# Surrogate-model predictions for possibly hypothetical materials (not first-principles results)

When monolayer BiOI on a NiSi2(110) electrode is calculated with ML-r²SCAN+rVV10 with HSE06 band edges (remark: this method failed a lab check), the n-type Schottky barrier is -0.2 eV. We ran an ML model of a dielectric-dependent hybrid+SOC on LaScO3/Ba0.5Pb0.5Zr0.5Sn0.5O3 on SrTiO3(001) (remark: this method failed a lab check) and found that its CBO (Ba0.5Pb0.5Zr0.5Sn0.5O3 − LaScO3) is -1.8 eV. When the Ge_{As} defect in As1 Bi1 Ir2 Ti2 (Pm, no. 6) is calculated with ML-HSE (remark: further charges may be stable), the (0/-) thermodynamic transition level above the valence band edge is 0.0 eV. When Cd(0001) bonded to α-cristobalite-type SiO2(001) is calculated with ML-r²SCAN+rVV10 (remark: this method failed a lab check), the separation work is 1.1 J m⁻². When As2 Co1 In2 O11 Zn1 (P-1, no. 2) is calculated with ML-r²SCAN+U, the bulk modulus B_0 is 145 GPa. When Ba2 Se5 Zn3 (Cm, no. 8) is calculated with ML-r²SCAN, the bulk modulus B_0 is 43 GPa. We ran ML-r²SCAN on Ga1 O6 Sc1 Si1 Sr1 (P21/c, no. 14) and found that its low-frequency dielectric constant is 11. We ran ML-r²SCAN with hybrid band edges on the amorphous Y0.7Hf0.3O1.41N0.16/SiGe insulator-semiconductor interface (remark: a learned potential made the glass; this method failed a lab check) and found that its conduction band offset (barrier for electrons) is 1.9 eV. When the magnesium–vanadium anti-site defect pair in Fe4 Mg1 V1 (F-43m, no. 216) (charge: 0) is calculated with ML-r²SCAN, the formation energy of a close antisite pair is 0.1 eV. When B4 Ge1 O8 (C2/m, no. 12) is calculated with ML-r²SCAN+rVV10, the m_e* is 0.8 m_0. We ran ML-r²SCAN+rVV10 on CsPuNbO6 (P2/c) and found that its r2SCAN-BTE orientationally averaged lattice thermal conductivity at 300 K in the isotopically pure limit is 1.6 W/(m·K). When Na2PdBr5 (C2/m) is calculated with ML-r²SCAN+rVV10, the predicted bandgap is 0.4 eV. When Ag1 As2 Cd1 Y1 (P3m1, no. 156) is calculated with ML-HSE, the predicted bandgap is 0.8 eV. We ran ML-r²SCAN+rVV10 on Cd3 O5 Te1(001) (Immm, no. 71) and found that its specific surface energy is 0.7 J m⁻². We ran ML-r²SCAN on Ca1 Ga2 Pd2 (I4/mmm, no. 139) and found that its bulk resistivity at room temperature is 15 uOhm cm. When Ag1 Na1 S3 Zr1 (P21/m, no. 11) is calculated with ML-r²SCAN, the hole effective mass is 1.0 m_0.